* SeO2Br2 [Fdd2]: ML-r2SCAN+rVV10 shifted to the HSE06 gap predicted absorption onset relative to the band gap 0.090 eV
* Zr₅AgSi₃ [No. 193]: ML-DFT-r2SCAN lattice vibrational free energy at 200 K 14.7 meV atom⁻¹
* CoSbPaO₆ [No. 163]: ML-r2SCAN+U shifted to the HSE06 gap predicted absorption onset relative to the band gap 0.174 eV
* Cs4CdGa12Sb6P4 [I-43m]: ML-DFT-r2SCAN cohesive energy 2.91 eV per atom
* NiZrF₆ [No. 148], for T = 300 K: ML-DFT-r2SCAN κ_lat (c axis) 4.9 W m⁻¹ K⁻¹
* Na₂CuFeAl₃P₂ [No. 44]: ML-DFT-r2SCAN cohesive energy 3.51 eV per atom
* Ra₂AuFeO₄ [No. 123]: ML-DFT-HSE06 predicted direct band gap with SOC 2.80 eV
* Ti₃Rh [No. 221]: ML-DFT-r2SCAN elastic modulus 137 GPa
* RaZrGe₂O₇ [No. 5], for T = 300 K: ML-DFT-r2SCAN κ_lat (c axis) 3.8 W m⁻¹ K⁻¹
* NaZrScTl4Cl12 [R-3]: ML-r2SCAN+rVV10 shifted to the HSE06 gap refractive index at 589 nm (E ⊥ c) 2.02
* La₂Zr₂O₇ (lanthanum zirconium oxide) [No. 227]: ML-DFT-r2SCAN Debye temperature from the mean phonon frequency 593 K
* SrAc₂S₄ [No. 122]: ML-r2SCAN+rVV10 maximum phonon wavenumber 300 1/cm